Estimated by a model fitted to DFT

* Mo2GaC(10-10) deposited on PtO2(110): ML-r²SCAN+rVV10 (remark: this method failed a lab check: work of separation) ideal work of separation (W_sep) 2.65 J m⁻²
* Y(0001)/SiC(110) (zinc blende type) stack: ML-r²SCAN+rVV10 (remark: this method failed its lab check) separation work 3.55 J m⁻²
* NdSb(100) deposited on SrTe(100): ML-r²SCAN+rVV10 (remark: this method failed a lab check: work of separation) ideal work of separation (W_sep) 0.89 J m⁻²
* Ce(111) on RuB2(110) (ruthenium diboride structure): ML-r²SCAN+rVV10 (remark: this method has passed no lab check, and failed one on pairs that react) separation work 3.76 J m⁻²
* CuPd(110)/Pt-terminated delafossite-type PtCoO2(0001) stack: ML-r²SCAN+rVV10 (remark: this method has passed no lab check, and failed one on pairs that react) separation work 4.88 J m⁻²
* NbTe4(100) deposited on TaTe4(100): ML-r²SCAN+rVV10 ideal work of separation (W_sep) 0.42 J m⁻²
* I-4 Ni3P(101) on Pm-3m TmAu(111): ML-r²SCAN+rVV10 ideal work of separation (W_sep) 3.13 J m⁻²
* Ta(111) deposited on ScTe(10-10): ML-r²SCAN+rVV10 ideal work of separation (W_sep) 1.85 J m⁻²